# A fitted model's guesses for known or invented materials (not calculations)

compound; space group; case; theory; remark; result
Pt8InGa2; #12; (31-1) surface plane; ML-RPBE; -; adsorption energy of O by RPBE 1.15 eV
crystalline Nb3Ru on amorphous Al2O3; -; -; ML-r2SCAN; a learned potential made the glass; unrelaxed work of separation 2.91 J/m²
P4/nmm LaCuOS(102)/P42/nmc ZrO2(100) heterointerface, lattice match 2; -; -; ML-r2SCAN+rVV10 with HSE06 band edges; -; valence offset (film less substrate) 2.80 eV
P63/mmc Os(10-10) covered by F-43m ZnSe(110); -; -; ML-r2SCAN+rVV10; this method failed a lab check; work of separation 2.27 J/m²
Ca36IrO11Se18; #150; -; ML-HSEsol; -; formation energy -2.22 eV/atom
film of P213 CoSi(100) on P6322 SrTa4O11(11-20); -; -; ML-r2SCAN+rVV10 with HSE06 band edges; this method failed a lab check; electron barrier 1.30 eV
V6SnSb; #200; -; ML-r2SCAN; -; bulk modulus 159 GPa
Ga5Fe5Co2Te6; #193; -; ML-r2SCAN; -; bulk modulus 49.9 GPa
KSnP; #186; (0001) surface plane; ML-r2SCAN+rVV10; -; surface energy 0.56 J/m2
Ni5Be3; #65; -; ML-r2SCAN; -; shear modulus 105 GPa
PdCr2O6; #136; -; ML-r2SCAN+rVV10; -; formation energy -1.61 eV/atom
Rh3Si; #166; (0001) surface plane; ML-r2SCAN; -; work function 4.83 eV
MgVGaSiRu; #123; -; ML-r2SCAN; -; predicted band gap 0.00 eV
a-SiO2/a-HfO2 interface with Gd–Li oxide interlayer (cation ratio 75:25); -; -; ML-r2SCAN; "a learned potential made the glass; this method failed a lab check; the HfO2 is largely crystalline"; threshold shift -0.616 V
Nd2Y4Sn2TeO14; #12; -; ML-r2SCAN; -; electron effective mass 1.15 m_e
Fe3BiS6; #62; evaluated at temperature T = 300 K; ML-r2SCAN+U; -; isotopically pure lattice thermal conductivity 1.93 W/(m K)
Ca2Zr4Sn3Bi; #115; -; ML-r2SCAN; -; plasma frequency 2.38 eV
1L α-In2Se3 (tetrahedral In down) supported on Sn(101); -; -; ML-r2SCAN+rVV10 with HSE06 band edges; this method failed a lab check; electron barrier 0.32 eV
Ga2Te3S4; P2/m; -; ML-r2SCAN+rVV10, quasi-harmonic to first order; -; mean linear thermal expansion at 300 K by r2SCAN 16.1 10⁻⁶/K
TcO(PO4); #85; vacant Tc site; ML-HSE06; further charges may be stable; transition level above valence band (+1/0) 0.93 eV
Li3Mn2USe6; #12; vacant Li site, optimal growth conditions for forming the defect; ML-r2SCAN with HSE06 band edges; further charges may be stable; formation energy with Fermi level in mid gap 0.13 eV
Nb2Pd3Pt4; #12; -; ML-r2SCAN; -; plasma frequency 3.37 eV
La3Mn2P9; #71; neutral vacant La site, La-rich conditions; ML-r2SCAN; -; formation energy 5.13 eV
CoGa5(BO3)6; P-1; (122) surface; an ML model of the study of adsorption in HSE06+D4 (starting from r2SCAN's structures); -; adsorption energy of H2O by HSE06+D4 -1.77 eV